Estimates, from a fitted model

For each compound: ML-estimated C_12 [GPa]; ML-estimated highest optical phonon frequency [wavenumbers]; ML-estimated atomic volume Ω [Å³]; ML-estimated formation enthalpy [eV/atom]
Fe0.11Ni0.89 140 300 11.0 -0.07
Sr2.85Ba0.15Al2Si3O12 90 1000 11.3 -3.44
Mn0.97V0.03F2 80 490 13.1 -2.96
CdKH3 16 1300 15.6 -0.13
Hf0.08Zr0.92B1.97 53 790 10.2 -1.07
ZrSe1.7O0.3 35 400 23 -1.80
Rh2YB2C 180 1200 12.2 -0.61
caesium magnesium fluoride (CsMgF3) (#221) 34 410 15.7 -3.57
Zr0.81Sc0.19O1.9346 130 770 11.6 -3.79
ZnNaCl3 14 320 24 -1.70
ordered Na0.5Cs0.5Cl 11 190 31 -2.21
Fe0.17Ni0.83 150 300 11.1 -0.08
BiCs3O3 12 540 27 -1.52
PbCo0.1V0.9O3 50 900 13.9 -1.99
Ga0.9241Dy0.0189O 90 680 14.2 -2.06
Nb0.9319Ta0.0491B2 110 810 9.0 -0.74
Al0.8Co6.32W0.8272Ti0.0528 170 310 11.6 -0.09
cesium hexabromoselenate(IV) (Cs2SeBr6) 10 220 34 -1.08
Ga3Yb 31 220 19.1 -0.47
VAlAs 68 400 15.9 -0.49
LuAg2 79 160 20 -0.29
Fm-3m HfSb 62 200 23 -0.73
Se0.5P1.5 12 520 23 -0.10
Rh3Zr5 140 210 19.1 -0.67